# A fitted model's guesses for known or invented materials

With ML-r2SCAN, we obtain for Hf3NiAs [Cmcm, orthorhombic] a real part of the relative permittivity at 633 nm of -0.3.